According to ML-DFT-r2SCAN, andalusite-type Al2GeO5 (T/K = 300) has a lattice thermal conductivity without isotope scattering of 8 W/(m·K). According to ML-r2SCAN+rVV10, Co3PdTe8 (C2/m, monoclinic) has a shear modulus of 23 GPa.